Surrogate-model predictions

Hf0.5Zr0.5O2 in hafnia's polar orthorhombic form, with Hf and Zr in alternate (001) planes, W on Hf's site next to interstitial K by ML-HSE06 -> charge-conserving binding energy for W_Hf(-3) + K_i(+1) → W_Hf–K_i(-2) 1.07 eV
monoclinic ZrO2, complex of C on the Zr sublattice and Sn occupying one Zr site at nearest-neighbour separation by estimated HSE06 -> equilibrium binding energy at the host's own trapped hole's level 0.39 eV
InGaZnO4 (P2/m), Ag_Ga-V_Ga complex, an ordered alloy by ML-HSE06 -> complex binding energy for total charge -5 -1.83 eV
C (Fd-3m), extra, interstitial Cr atom paired with an extra, interstitial Li atom by ML-HSE06 -> association energy for Cr_i(0) + Li_i(+1) → Cr_i–Li_i(+1) 2.09 eV